The following values are all machine-learning estimates of the named functional's results, rather than calculations or measurements. Some random noise has been added.

Using surrogate r2SCAN, we find that the segregation energy (negative when the best interface site is more stable than a site inside the semiconductor) for the Ru interstitial at the interface of Nb3Pt on Si(110) (remark: an idealized interface) is about -2.54 eV.
The surrogate r2SCAN prediction for the interfacial work of separation (both surfaces relaxed, impurity retained by the one that binds it more strongly) of the Ru(0001)/IrSi(011) (MnP structure) junction incorporating 9.0e14 atoms/cm² of N (remark: not checked against measurements) is 1.7 J/m².
When a cluster of two Ga and two B substituted next to a vacancy in silicon is treated with surrogate HSE06, the full dissociation energy (cost of separating the cluster into a vacancy and individual dopants, all neutral) is about 3.5 eV.
The trapping energy (energy released when the neutral cluster binds one more neutral interstitial) that surrogate HSE06 assigns to the In3V cluster in germanium with an interstitial Nb atom attached is 1.82 eV.
The relaxed separation work for anti-CdI2-type Nb2C(01-11) covered first with B at 1/4 monolayer coverage and then with CuAu(101) (remark: this method has passed no lab check, and failed one on pairs that react), according to surrogate r2SCAN+rVV10, is about 3.7 J/m2.
The relaxed film-substrate work of separation that surrogate r2SCAN+rVV10 assigns to an interface holding C at 1/4 monolayer coverage between Re(0001) and zircon-type YVO4(100) (remark: this method failed a lab check: a work of adhesion's change between two substrates) is 1.05 J/m².
Next is Fe(110) on BaO-ended BaSnO3(001) (cubic perovskite structure) with 1.3e15 atoms/cm² of S between them (remark: this method failed a lab check: a work of adhesion's change between two substrates), where surrogate r2SCAN+rVV10 puts the interfacial work of separation (both surfaces relaxed, impurity retained by the one that binds it more strongly) at about 0.5 J/m².
The surrogate r2SCAN segregation energy per dopant atom for substitutional Ga on the Si site located at the Si(111)/ScSi boundary (remark: an idealized interface) is -0.76 eV.
With surrogate HSE06, the defect binding energy (pair and separate parts all uncharged, positive means bound) for a complex of the Sc_Si substitutional defect and a single Cu atom replacing Si at nearest-neighbour separation in SiGe, ordered as zinc blende (the real alloy is random) is 0.8 eV.
The surrogate HSE06 value of the binding energy for the Al_i defect adjacent to a vacancy on the Ca sublattice in fluorite CaF2 (remark: all defects neutral) is 11.6 eV.
